Fr2NpO3 in Cmc21 by ML-r²SCAN+U+rVV10 -> E_form -2.49 eV per atom
In4SnSe8 in I-4, (112) surface by ML-RPBE -> H adsorption energy (RPBE) 0.01 eV
MoAl2O6 in P3112 by ML-PBEsol+U -> static dielectric constant ε0 25.1
V2NbBi2NaCs2O12 in C2/c by ML-DFT-PBEsol -> shear modulus 20.7 GPa
Ba4KS2Br4F10 in P-1 by ML-r²SCAN+rVV10 -> me* 15.4 m_0
glassy Si0.47Ti0.28Sc0.25O1.017N0.572 by ML-DFT (r2SCAN) (remark: a learned potential made the glass) -> energy of formation -2.40 eV per atom
InMnI2F in Fmm2 by ML-r²SCAN+U+rVV10 and HSE06 -> optical dielectric constant 4.87
AlAgSb2 in Pna21 by ML-DFT (r2SCAN) -> E_form -0.03 eV per atom
MnSb6O16S2 in P-1 by ML-r²SCAN+rVV10 (remark: without LO-TO splitting) -> highest Γ-point phonon frequency 1143 cm-1
VCu2RbS4 in Ama2, fluorine substitutional on sulfur (F(S)) by ML-r²SCAN with HSE06 band edges (remark: further charges may be stable) -> (0/+1) thermodynamic transition level above the valence band edge 0.86 eV
glassy (In2O3)0.549(Ga2O3)0.221(HfO2)0.23 by ML-DFT (r2SCAN) (remark: a learned potential made the glass) -> ε(0) 15.7
CaSe2S2 in P21/c, S migration by the vacancy mechanism, charge: -2, path: the easiest by ML-r²SCAN on a learned potential's paths -> migration energy barrier 0.75 eV